Estimates for ideal, clean interfaces

| Formula | Theory | Remark | Work of separation [J/m²] |
|---|---|---|---|
| IrGe(011)/CsH(100) | ML-predicted r2SCAN+rVV10 | this method failed a lab check: work of separation | 1.06 |
| V(110) bonded to MoB(110) | ML-predicted r2SCAN+rVV10 | this method has passed no lab check, and failed one on pairs that react | 5.16 |
| Sr(001) on Y2Si2O7(111) (thortveitite structure) | ML-predicted r2SCAN+rVV10 | this method failed a lab check: a work of adhesion's change between two substrates | 0.88 |
| Pbam Ca2SnO4(101) on R-3m NaTlO2(10-14) | ML-predicted r2SCAN+rVV10 | - | 0.87 |
| P4mm PbTiO3(100) on C2/m SrBi2O4(100) | ML-predicted r2SCAN+rVV10 | - | 0.65 |
| Pb(111)/TiH2(101) | ML-predicted r2SCAN+rVV10 | - | 1.12 |
| cubic ZnS(110)/Y2MoO6(110) | ML-predicted r2SCAN+rVV10 | - | 0.37 |
| BiSe2(100)/BaSnO3(110) | ML-predicted r2SCAN+rVV10 | - | 1.26 |
| FeCo(110)/TlSbTe2(0001) | ML-predicted r2SCAN+rVV10 | this method failed a lab check: work of separation | 0.77 |
| R-3m B13C2(01-15) on P4/mmm MnPt(101) | ML-predicted r2SCAN+rVV10 | - | 3.38 |
| Sr(111) bonded to ZnWO4(010) | ML-predicted r2SCAN+rVV10 | this method failed a lab check: a work of adhesion's change between two substrates | 1.63 |
| Pca21 ZrO2(210) on Pnma Ca2SiO4(010) | ML-predicted r2SCAN+rVV10 | - | 1.98 |
| NiGe(101)/NiSi(001) | ML-predicted r2SCAN+rVV10 | - | 3.25 |
| Pnnm PtGe2(110) on F-43m AlSb(100) | ML-predicted r2SCAN+rVV10 | this method failed a lab check: work of separation | 1.26 |
| YP(100)/SrTiN2(001) | ML-predicted r2SCAN+rVV10 | this method failed a lab check: work of separation | 1.43 |
| P6/mmm NbB2(10-11) on P4/mmm MnPt(001) | ML-predicted r2SCAN+rVV10 | - | 3.77 |
| PtSb(10-10)/SrMoO4(101) | ML-predicted r2SCAN+rVV10 | this method failed a lab check: work of separation | 0.32 |
| Immm V3B4(001) on I4/m Nb4N5(001) | ML-predicted r2SCAN+rVV10 | - | 5.75 |
| F-43m BN(100) on Fm-3m RbF(100) | ML-predicted r2SCAN+rVV10 | - | 0.64 |
| IrGe4(10-11)/TiRe(100) | ML-predicted r2SCAN+rVV10 | - | 4.29 |
| Ti2GaN(0001)/K2Pt(110) | ML-predicted r2SCAN+rVV10 | this method failed a lab check: work of separation | 1.98 |
| Fm-3m ThN(111) on Pnma CuSbS2(001) | ML-predicted r2SCAN+rVV10 | this method failed a lab check: work of separation | 3.58 |
| Mo3Al2C(110)/Nd2O2Se(0001) | ML-predicted r2SCAN+rVV10 | this method failed a lab check: work of separation | 1.57 |
| ZrTe(11-20)/OsP2(010) | ML-predicted r2SCAN+rVV10 | this method failed a lab check: work of separation | 1.93 |
| CuPd(110) bonded to Si2N2O(110) | ML-predicted r2SCAN+rVV10 | this method failed its lab check | 1.88 |
| Mg(10-10)/CuAu(001) | ML-predicted r2SCAN+rVV10 | - | 2.65 |
| KMgF3(100)/Li3NbO4(100) | ML-predicted r2SCAN+rVV10 | - | 0.57 |
| TiTe2(0001)/LaSb(100) | ML-predicted r2SCAN+rVV10 | - | 0.61 |
| LaRh2(100)/Sr4As2O(001) | ML-predicted r2SCAN+rVV10 | this method failed a lab check: work of separation | 1.64 |
| TaB(010)/YInO3(10-10) | ML-predicted r2SCAN+rVV10 | this method failed a lab check: work of separation | 3.5 |
| R-3 CaSnO3(01-12) on Fm-3m Na2O(110) | ML-predicted r2SCAN+rVV10 | - | 1.44 |
| LaCrO3(001)/La2Zr2O7(110) | ML-predicted r2SCAN+rVV10 | - | 1.18 |